{"compound": "Hf₂Ni₃PtRh₁₈", "space_group": "P3̄1m", "method": "ML-r2SCAN", "electrical resistivity at 300 K [μΩ-cm]": 31}
{"compound": "Si₇H₇N₅O₃", "space_group": "P1̄", "method": "ML-r2SCAN+rVV10", "average electron effective mass [m₀]": 1.2}
{"compound": "Pd(001) on a Ti-terminated TiB₂(0001) (aluminium diboride structure) substrate", "method": "ML-r2SCAN+rVV10", "remark": "this method failed a lab check", "work of interfacial separation per unit area [J/m^2]": 5.8}
{"compound": "(010)-oriented MoSiO₄ surface", "space_group": "P2/c", "method": "ML-r2SCAN", "valence band maximum below the vacuum level [eV]": 5.8}
{"compound": "VMgIrGe", "space_group": "F4̄3m", "method": "ML-r2SCAN", "estimated energy band gap [eV]": 0.0}
{"compound": "KLiTa₂P₄Se₁₆", "space_group": "C2/m", "method": "ML-HSE06", "estimated energy band gap [eV]": 1.8}
{"compound": "SnO (tin(II) oxide)", "space_group": "P2₁3", "system": "(210) surface plane, from the bulk band edges", "method": "ML-HSE06", "valence band maximum below the vacuum level [eV]": 5.4}
{"compound": "CaAu₂SiSe₄", "space_group": "I222", "system": "temp. 300 K", "method": "ML-r2SCAN+rVV10", "phonon thermal conductivity of the isotopically pure crystal [W m⁻¹ K⁻¹]": 0.8}
{"compound": "Ir₂Be₂Zn", "space_group": "P4/mbm", "method": "ML-revTPSS", "ΔH_f [eV/atom]": -0.4}
{"compound": "a-Li₀.₈₄Nb₀.₁₃Ga₀.₀₃Ox", "method": "ML-r2SCAN+rVV10", "remark": "a learned potential made the glass", "density (d) [g cm⁻³]": 3.2}
{"compound": "CuAu(101) on a C(110) (diamond structure) substrate", "method": "ML-r2SCAN+rVV10 with HSE06 band edges", "φ_Bn [eV]": 4.0}
{"compound": "SrAu₂Al₂", "space_group": "P4/nmm", "method": "ML-r2SCAN", "shear modulus [GPa]": 30}